Tl3AcY2Se6 (P-1), 300 K; ML-r²SCAN+rVV10; C_V/V 1.34 MJ/(m³ K)
LiAlOS (I212121), 300 K; ML-r²SCAN; C_V/V 2.17 MJ/(m³ K)
NaInS3 (R-3), 300 K; ML-r²SCAN+rVV10; C_V/V 1.69 MJ/(m³ K)
TbLuMn2W4Cl2O12 (P21/m), 300 K; ML-r²SCAN+U; C_V/V 2.33 MJ/(m³ K)
GeTe2 (I-42d), at 300 K; ML-r²SCAN+rVV10; C_V/V 1.18 MJ/(m³ K)
Gd4Y8Os6O33 (P1), 300 K; ML-r²SCAN; C_V/V 2.57 MJ/(m³ K)
NaTiGe2S6 (P-1), 300 K; ML-r²SCAN+U; C_V/V 1.63 MJ/(m³ K)
YVOF4 (R3), 300 K; ML-r²SCAN+U; C_V/V 2.47 MJ/(m³ K)